Neural-network predictions for known or invented materials (not calculations).

## SrSnO3/KTa0.25Nb0.75O3 on GdScO3(001)
an ML model of a dielectric-dependent hybrid + spin-orbit coupling results
remark: this method failed a lab check
band offset CBM(KTa0.25Nb0.75O3) − CBM(SrSnO3): -0.92 eV

## KSbO3/NaSbO3 on a (001) NdGaO3 substrate
an ML model of a dielectric-dependent hybrid + spin-orbit coupling results
remark: this method failed a lab check
band offset CBM(NaSbO3) − CBM(KSbO3): 1.55 eV

## β-(InxGa1−x)2O3 (x = 0.25)/β-AlxIn1−xGaO3 (x = 0.75) on a (010) β-Al0.25Ga1.75O3 substrate
an ML model of a dielectric-dependent hybrid + spin-orbit coupling results
remark: this method failed a lab check
band offset CBM(β-Al0.75In0.25GaO3) − CBM(β-In0.5Ga1.5O3): 1.05 eV

## Y0.5Bi0.5Al0.25In0.75O3/LaxBi1−xLuO3 (x = 0.5) on a (001) PbSn0.5Ti0.5O3 substrate
an ML model of a dielectric-dependent hybrid + spin-orbit coupling results
remark: this method failed a lab check
band offset CBM(La0.5Bi0.5LuO3) − CBM(Y0.5Bi0.5Al0.25In0.75O3): -0.13 eV

## SrSnO3/LaScO3 on a (001) SrHf0.5Ti0.5O3 substrate
an ML model of a dielectric-dependent hybrid + spin-orbit coupling results
remark: this method failed a lab check
band offset CBM(LaScO3) − CBM(SrSnO3): 2.52 eV

## β-Al0.75Ga1.25O3/β-Al0.75In0.25GaO3 on β-In0.25Ga1.75O3(001)
an ML model of a dielectric-dependent hybrid + spin-orbit coupling results
remark: this method failed a lab check
band offset CBM(β-Al0.75In0.25GaO3) − CBM(β-Al0.75Ga1.25O3): -0.15 eV

## β-(AlxIn1−x)2O3 (x = 0.75)/β-Ga2O3 on a (010) β-Al1.25In0.5Ga0.25O3 substrate
an ML model of a dielectric-dependent hybrid + spin-orbit coupling results
remark: this method failed a lab check
band offset CBM(β-Ga2O3) − CBM(β-Al1.5In0.5O3): -0.82 eV

## Ba0.5Pb0.5Hf0.25Sn0.75O3/SrHfxSn1−xO3 (x = 0.25) on a (001) BaTiO3 substrate
an ML model of a dielectric-dependent hybrid + spin-orbit coupling results
remark: this method failed a lab check
band offset CBM(SrHf0.25Sn0.75O3) − CBM(Ba0.5Pb0.5Hf0.25Sn0.75O3): 0.55 eV

## SrZrO3/NaSbO3 on a (001) SrTiO3 substrate
an ML model of a dielectric-dependent hybrid + spin-orbit coupling results
remark: this method failed a lab check
band offset CBM(NaSbO3) − CBM(SrZrO3): -3.10 eV

## β-(AlxGa1−x)2O3 (x = 0.375)/β-AlInxGa1−xO3 (x = 0.5) on a (010) β-In0.5Ga1.5O3 substrate
an ML model of a dielectric-dependent hybrid + spin-orbit coupling results
remark: this method failed a lab check
band offset CBM(β-AlIn0.5Ga0.5O3) − CBM(β-Al0.75Ga1.25O3): -0.50 eV

## SrSnxTi1−xO3 (x = 0.25)/KNbO3 on a (001) CaSnO3 substrate
an ML model of a dielectric-dependent hybrid + spin-orbit coupling results
remark: this method failed a lab check
band offset CBM(KNbO3) − CBM(SrSn0.25Ti0.75O3): -0.77 eV

## KTaO3/AgTaO3 on a (001) NaTaO3 substrate
an ML model of a dielectric-dependent hybrid + spin-orbit coupling results
remark: this method failed a lab check
band offset CBM(AgTaO3) − CBM(KTaO3): 0.22 eV

## AgTaO3/K0.5Na0.5SbO3 on BaTi0.75Ge0.25O3(001)
an ML model of a dielectric-dependent hybrid + spin-orbit coupling results
remark: this method failed a lab check
band offset CBM(K0.5Na0.5SbO3) − CBM(AgTaO3): -2.14 eV

## KTaO3/CaxPb1−xSnO3 (x = 0.5) on a (001) LaAl0.5Ga0.5O3 substrate
an ML model of a dielectric-dependent hybrid + spin-orbit coupling results
remark: this method failed a lab check
band offset CBM(Ca0.5Pb0.5SnO3) − CBM(KTaO3): 0.79 eV

## β-Al0.25In0.25Ga1.5O3/β-Al0.75In0.5Ga0.75O3 on β-Al0.75Ga1.25O3(−201)
an ML model of a dielectric-dependent hybrid + spin-orbit coupling results
remark: this method failed a lab check
band offset CBM(β-Al0.75In0.5Ga0.75O3) − CBM(β-Al0.25In0.25Ga1.5O3): 0.05 eV

## β-(AlxGa1−x)2O3 (x = 0.625)/β-(AlxGa1−x)2O3 (x = 0.75) on a (010) β-Al0.75Ga1.25O3 substrate
an ML model of a dielectric-dependent hybrid + spin-orbit coupling results
remark: this method failed a lab check
band offset CBM(β-Al1.5Ga0.5O3) − CBM(β-Al1.25Ga0.75O3): 0.19 eV